Values estimated by a neural network for known or invented materials:

compound	symmetry	theory	ΔEf [eV/atom]
Nd₂ZrGe	I4₁/amd	ML-r2SCAN	-0.5